# Estimates from a network trained on simulations (not simulated directly)

With ML-r2SCAN+rVV10, we obtain for the AuGaZr3Mg2O10 (31-1) surface [#15] an E_vac − E_VBM of 5.5 eV.